Rough figures, taken from calculations and perturbed at random

4H-SiC (P63mc), N on C's site next to P on C's site / approximate HSE / (2+/+) double donor level above the valence band 2.29 eV
beta-trisilicon tetranitride, interstitial oxygen complexed with magnesium replacing silicon (O_{i}–Mg_{Si}) / approximate HSE (remark: Mg_Si–O_i(0) can rearrange into a lower defect; Mg_Si–O_i can rearrange into a lower defect) / (0/−) acceptor level above the valence band 1.07 eV
rhombohedral LaAlO3 (R-3c), Mg on Al's site next to Sr on La's site / approximate HSE (remark: the host may rearrange around Mg_Al–Sr_La(+2); the host may rearrange around Mg_Al–Sr_La(+1)) / (2+/+) double donor level above the valence band 0.38 eV
monoclinic hafnium dioxide, tantalum replacing hafnium complexed with tin replacing hafnium (Ta_{Hf}–Sn_{Hf}) / approximate HSE (remark: some electrons of Sn_Hf–Ta_Hf(-2) may be the host's own) / (−/2−) double acceptor level above the valence band 4.56 eV
monoclinic zirconium oxide (P21/c), gallium replacing zirconium complexed with fluorine replacing oxygen (Ga_{Zr}–F_{O}) / approximate HSE / (0/2−) transition level above the valence band 4.75 eV
alpha-Al2O3 (R-3c), Hf on Al's site next to Y on Al's site / approximate HSE / (0/−) acceptor level above the valence band 7.34 eV
wurtzite AlN (P63mc), Si on Al's site next to Y on Al's site / approximate HSE / (0/−) acceptor level above the valence band 5.15 eV
periclase (magnesium monoxide), magnesium vacancy complexed with scandium replacing magnesium (V_{Mg}–Sc_{Mg}) / approximate HSE / (+/0) donor level above the valence band 0.26 eV
zircon-type hafnium(IV) silicate, boron replacing silicon complexed with boron replacing silicon (B_{Si}–B_{Si}) / approximate HSE (remark: the host may rearrange around B_Si–B_Si(+1); a lower state of B_Si–B_Si(+1) may be missing) / (+/2−) transition level above the valence band 1.69 eV
romarchite (tin(II) oxide), yttrium replacing tin complexed with yttrium replacing tin (Y_{Sn}–Y_{Sn}) / approximate HSE / (2+/0) transition level above the valence band 0.48 eV
wurtzite gallium mononitride, gallium vacancy complexed with iron replacing gallium (V_{Ga}–Fe_{Ga}) / approximate HSE / (+/0) donor level above the valence band 0.72 eV
α-quartz SiO2 (P3221), Mg on Si's site next to Mg on Si's site / approximate HSE (remark: Mg_Si–Mg_Si(-3) may not be converged; Mg_Si–Mg_Si can rearrange into a lower defect) / (2−/3−) triple acceptor level above the valence band 4.87 eV